Approximate values from a learned model for materials that may not exist.

When Ti5Cu3 (P4/mmm) is calculated with ML-r²SCAN, the plasma frequency is 3.30 eV.

We ran ML-r2SCAN+rVV10 on RbScAg$_{4}$Cl$_{9}$ (rubidium scandium silver chloride) (#84) and found that its formation energy from the elements is -1.33 eV atom⁻¹.